Surrogate-model predictions for known or invented materials (not calculations):

We ran ML-r2SCAN+rVV10 on a-AlSiAsSb (atomic ratio Al:Si:As:Sb = 19:35:26:20) (remark: a learned potential made the glass) and found that its modulus of elasticity is 66 GPa. When the (100) facet of monoclinic barium magnesium carbonate (space group No. 11) (from the bulk band edges) is calculated with ML-r²SCAN, the ionisation energy is 6.3 eV. When Sb-site Sn (SnSb) in monoclinic BaCuSbOS2 (space group No. 11) is calculated with ML-r2SCAN with HSE06 band edges (remark: further charges may be stable), the acceptor level (0/-1) above E_v is 0.4 eV. When the interface between TiN(001) and La2SiO5(100) (X1 oxyorthosilicate type) is calculated with ML-r2SCAN+rVV10 with HSE06 band edges, the Φ_Bn is 1.8 eV. We ran ML-r2SCAN+rVV10 on tetragonal LiScSnS4 (space group No. 91) and found that its formation enthalpy is -1.4 eV per atom. When a-SiTe6Se3 is calculated with an ML model of a learned potential, the density (d) is 4.9 g/cm3. We ran ML-r2SCAN+rVV10 on trigonal La3Dy3Mg2Si2S14 (space group No. 143) and found that its G is 35 GPa. We ran ML-r2SCAN+rVV10 on a-Hf–Si–Zr–B–O (15.9 at.% Hf, 9.1 at.% Si, 5.8 at.% Zr, 3 at.% B and 66.2 at.% O) (remark: a learned potential made the glass) and found that its mass per unit volume is 6.2 g/cm3. We ran ML-r²SCAN on amorphous Al65Mg35 at 2.551 g/cm³ (remark: a learned potential made the glass) and found that its static k value is 16. When monoclinic Ca2W3Se8 (space group No. 8) is calculated with ML-r2SCAN+U, the electron band mass is 1.2 m_0. When tetragonal Ni2CdO4 (space group No. 88) is calculated with ML-r2SCAN+U+rVV10, the bulk modulus is 174 GPa. When the (010) facet of monoclinic TaVMo2B4 (space group No. 8) is calculated with ML-RPBE, the carbon adsorption energy calculated with the RPBE functional is 1.1 eV. When the PbSn0.5Ti0.5O3/LaScO3 heterojunction, strained to BaTiO3 (001) is calculated with an ML model of a dielectric-dependent hybrid with spin–orbit coupling (remark: this method failed a lab check), the valence band offset (first layer relative to the second layer) is 0.8 eV. When orthorhombic KNaPtTe2 (space group No. 36) (at 300 K) is calculated with ML-r²SCAN, the κ_L (isotopically pure) is 1.2 W m⁻¹ K⁻¹. When La on Sr's site in Sr2Si (space group Pnma) (in the growth that favours it most) is calculated with ML-r2SCAN with HSE06 band edges (remark: further charges may be stable), the formation energy with the Fermi level at midgap is -0.1 eV. We ran ML-r²SCAN on argyrodite Ag8SiSe6 (space group No. 31) (remark: without LO-TO splitting) and found that its top zone-centre optical mode is 398 cm-1. When the In0.6875Al0.3125As0.5625P0.4375/In0.5625Al0.4375As heterojunction, strained to GaAs (001) is calculated with ML-HSE06 with spin–orbit coupling (remark: this method failed a lab check), the valence band offset (first layer relative to the second layer) is -0.1 eV. We ran ML-r²SCAN on the (041) facet of orthorhombic Cs2SrF4 (space group No. 55) and found that its ionisation energy is 6.0 eV. We ran ML-r²SCAN on orthorhombic Zr6B18Ir2Ru (space group No. 55) and found that its bulk modulus is 258 GPa. When tetragonal Sc2AlSn2 (space group No. 127) is calculated with ML-r²SCAN, the estimated E_g is 0.0 eV. We ran ML-r²SCAN on tetragonal YRuSb (space group No. 129) and found that its formation enthalpy is -0.8 eV per atom. We ran ML-r2SCAN+U on the neutral O vacancy (VO) in tetragonal NbYRuO6 (space group No. 102) (O-rich) and found that its ΔE_f is 4.2 eV. We ran ML-r2SCAN+rVV10 on monoclinic Pd3Si7 (space group No. 12) and found that its bulk modulus is 134 GPa. When monoclinic CsAlSi4Te10 (space group No. 8) is calculated with ML-r²SCAN, the κ_L (avg., isotopically pure, 300 K, r2SCAN-BTE) is 0.25 W m⁻¹ K⁻¹. When BaCuInSn (space group R3m) is calculated with ML-r²SCAN, the estimated E_g is 0.0 eV. When migration of the Ca vacancy in orthorhombic Ca12AlAg5 (space group No. 71) (path: the easiest) is calculated with ML-r2SCAN on a learned potential's paths, the migration barrier E_m is 0.4 eV. When Pb27H41NO8S (space group P1) is calculated with ML-HSE, the estimated E_g is 1.9 eV. When C2/m NbTe2(20-1) on P-3m1 HfS2(0001) is calculated with ML-r2SCAN+rVV10 (remark: this method failed a lab check), the ideal work of separation is 0.3 J m⁻². We ran ML-HSE on amorphous Ge24Sb12As4Se43Te17 (remark: a learned potential made the glass) and found that its estimated E_g excluding tail states is 1.8 eV. We ran ML-r²SCAN on cubic W6OsPt (space group No. 200) and found that its estimated E_g is 0.0 eV. When the (103) facet of tetragonal ordered Hf0.5Zr0.5Au (space group No. 99) is calculated with ML-r²SCAN, the surface energy γ is 1.7 J m⁻². When rhombohedral Ni3Cr4NbO12 (space group No. 146) is calculated with ML-r2SCAN+U and HSE06, the static k value is 15.